Surrogate-model predictions

| formula | symmetry | case | method | result |
|---|---|---|---|---|
| o-HfO2 | Pca21 | Sc_Hf substitutional defect and the As-on-Hf substitution on neighbouring sites | ML-HSE06 | reaction energy gain for As_Hf(-3) + Sc_Hf(-1) → As_Hf–Sc_Hf(-4) -0.21 eV |
| SiC | P63mc | As hopping via vacancies, 4H, on C's site, paired with a vacancy of C, charge -2 | surrogate HSE06 | hopping barrier for long-range diffusion 3.56 eV |